At the ML-r²SCAN level, LaScMn6 (space group P4/mmm) shows a Drude plasma energy (maximum over directions) of 2.55 eV.